Neural-network predictions for known or invented materials (not first-principles results).

| compound | space group | method | elastic stiffness C33 [GPa] |
|---|---|---|---|
| Ag5 Ge4 Se4 Te11 | P-4 | ML-r2SCAN | 42 |